{"formula": "intermetallic Sr3SmAl4Mo10", "sg": "R-3m, No. 166", "case": "(0001) surface plane", "xc": "ML-r2SCAN", "work function [eV]": 2.39}
{"formula": "interface of PbSn0.5Ti0.5O3 with CaZr0.25Ti0.75O3 (substrate: LaLuO3(001))", "xc": "an ML model of a dielectric-dependent hybrid + SOC", "remark": "this method failed a lab check", "hole barrier from the first layer into the second [eV]": 0.63}
{"formula": "α-MoB (001)/β-W (100)", "xc": "ML-r2SCAN+rVV10", "remark": "this method failed a lab check", "work of separation [J/m²]": 5.47}
{"formula": "strontium palladium tantalum antimonide (SrPdTaSb)", "sg": "Cmcm, No. 63", "xc": "ML-r2SCAN+rVV10", "estimated band gap [eV]": 0.00}
{"formula": "niobium vanadium carbide (NbV2C)", "sg": "C222_1, No. 20", "xc": "ML-r2SCAN", "shear modulus [GPa]": 106}
{"formula": "BiSbO3", "sg": "Pmc2_1, No. 26", "case": "(001) surface plane, from the bulk band edges", "xc": "ML-r2SCAN", "ionization energy [eV]": 5.41}
{"formula": "cubic NiAl (110)/cubic CdTe (110) interface", "xc": "ML-r2SCAN+rVV10 with HSE06 band edges", "remark": "this method failed a lab check", "electron barrier [eV]": 0.04}
{"formula": "In16Te8Se31S", "sg": "Cm, No. 8", "case": "(100) surface plane", "xc": "ML-r2SCAN", "surface energy [J/m²]": 0.14}
{"formula": "tilasite (CaMgAsO4F)", "case": "V(As) defect", "xc": "ML-HSE06", "remark": "further charges may be stable", "transition level above valence band (+1/0) [eV]": 3.11}
{"formula": "barium magnesium beryllium sulfide (BaMgBeS3)", "sg": "Cmcm, No. 63", "xc": "ML-r2SCAN", "static dielectric constant": 13.8}
{"formula": "IrSi on GaN(0001)", "xc": "ML-r2SCAN", "interface energy [J/m²]": 1.48}
{"formula": "La0.5Y0.5ScO3/BiAl0.25Sc0.75O3 on SrZr0.25Sn0.75O3(001)", "xc": "an ML model of a dielectric-dependent hybrid + SOC", "remark": "this method failed a lab check", "hole barrier from the first layer into the second [eV]": -0.86}